Properties predicted by machine learning for known or invented materials:

[ML-r2SCAN] orthorhombic sodium orthotantalate (Pnma): energy of formation = -2.46 eV/atom